A fitted model's guesses for real and hypothetical materials:

Calculations on Ca5Si3 on 6H-SiC(000-1) with ML-DFT-r2SCAN yield an interface energy of 1.58 J/m2.
Calculations on a-SiO₂ covered by Au₃Ti with ML-DFT-r2SCAN (remark: a learned potential made the glass; this method failed a lab check) yield a Φm,eff of 4.33 eV.
With ML-r2SCAN+rVV10 with HSE06 band edges, we obtain for cubic SrN₂O₆(100) deposited on tetragonal BaMoO₄(112) a barrier height for holes going from SrN₂O₆ to BaMoO₄ of -0.81 eV.
With ML-DFT-r2SCAN, we obtain for Pt₃MgGe₂ (P6₃/mmc) a G-modulus of 44.4 GPa.
With ML-DFT-r2SCAN, we obtain for the ZnRh₄Sc₃ (011̄8) surface (R3̄m) an electron work function of 4.07 eV.
With ML-DFT-HSE06, we obtain for NiCuO₂ (P4/m) a predicted energy gap of 2.65 eV.
Calculations on cubic Li₂AgSb(110) on cubic SrZrO₃(100) with ML-r2SCAN+rVV10 (remark: this method failed a lab check) yield an interfacial work of separation of 1.09 J/m2.
Calculations on the (010) surface of MgNiPt4Zn4 (P-1) with ML-DFT-r2SCAN yield an electron work function of 4.60 eV.